{"compound": "trigonal SrMg2Sb2(10-11)/trigonal Si3N4(10-10)", "method": "ML-r2SCAN+rVV10 with HSE06 band edges", "valence band offset Ev(film) − Ev(substrate) [eV]": 2.3}
{"compound": "spinel MgIn2S4(100)/tetragonal SnO(001)", "method": "ML-r2SCAN+rVV10 with HSE06 band edges", "valence band offset Ev(film) − Ev(substrate) [eV]": -2.3}
{"compound": "trigonal SrSb2O6(11-20)/rhombohedral NaScO2(0001)", "method": "ML-r2SCAN+rVV10 with HSE06 band edges", "valence band offset Ev(film) − Ev(substrate) [eV]": -2.7}
{"compound": "Cmc21 Ge2ON2(110) on I4/mmm Sr4As2O(001)", "method": "ML-r2SCAN+rVV10 with HSE06 band edges", "valence band offset Ev(film) − Ev(substrate) [eV]": -2.7}
{"compound": "rhombohedral Ba2NF(10-14)/ferroelectric orthorhombic HfO2(100)", "method": "ML-r2SCAN+rVV10 with HSE06 band edges", "valence band offset Ev(film) − Ev(substrate) [eV]": 3.3}
{"compound": "orthorhombic AlInN2(100) [wurtzite (11-20)]/cubic CuBr(100)", "method": "ML-r2SCAN+rVV10 with HSE06 band edges", "valence band offset Ev(film) − Ev(substrate) [eV]": -0.7}
{"compound": "rhombohedral KPrS2(0001)/tetragonal Cu2HgSiTe4(103)", "method": "ML-r2SCAN+rVV10 with HSE06 band edges", "remark": "4f levels left out", "valence band offset Ev(film) − Ev(substrate) [eV]": 0.0}
{"compound": "orthorhombic Ag2GeO3(010)/orthorhombic K2PtS2(001)", "method": "ML-r2SCAN+rVV10 with HSE06 band edges", "valence band offset Ev(film) − Ev(substrate) [eV]": -0.6}
{"compound": "rhombohedral InGaZnO4(11-20)/orthorhombic InPO4(010)", "method": "ML-r2SCAN+rVV10 with HSE06 band edges", "valence band offset Ev(film) − Ev(substrate) [eV]": 0.9}
{"compound": "hexagonal AlN(10-10)/monoclinic Gd3BiO3(100)", "method": "ML-r2SCAN+rVV10 with HSE06 band edges", "remark": "4f levels left out", "valence band offset Ev(film) − Ev(substrate) [eV]": -4.0}
{"compound": "monoclinic Ta2O5(110)/4H SiC(10-10)", "method": "ML-r2SCAN+rVV10 with HSE06 band edges", "valence band offset Ev(film) − Ev(substrate) [eV]": -2.3}
{"compound": "tetragonal HfO2(001)/half-Heusler NbFeSb(110)", "method": "ML-r2SCAN+rVV10 with HSE06 band edges", "valence band offset Ev(film) − Ev(substrate) [eV]": -3.9}
{"compound": "monoclinic Y2MoO6(010)/cubic ZnS(110)", "method": "ML-r2SCAN+rVV10 with HSE06 band edges", "valence band offset Ev(film) − Ev(substrate) [eV]": -1.6}
{"compound": "tetragonal Ba3In2O6(001)/monoclinic HfO2(10-1), fit 2", "method": "ML-r2SCAN+rVV10 with HSE06 band edges", "valence band offset Ev(film) − Ev(substrate) [eV]": 0.3}
{"compound": "F-43m InP(110) on Pnma Cs2S(100)", "method": "ML-r2SCAN+rVV10 with HSE06 band edges", "valence band offset Ev(film) − Ev(substrate) [eV]": -0.4}
{"compound": "P212121 BaGeO3(001) on I-42d CuGaS2(101)", "method": "ML-r2SCAN+rVV10 with HSE06 band edges", "valence band offset Ev(film) − Ev(substrate) [eV]": -2.6}